CuLiNaAsS4 in #82, neutral S vacancy, S-rich
functional: ML-r²SCAN+rVV10
defect formation enthalpy ΔHf: 1.17 eV

BaLaCuTe3 in Pnma
functional: ML-r²SCAN+rVV10
CBM effective mass: 0.59 mₑ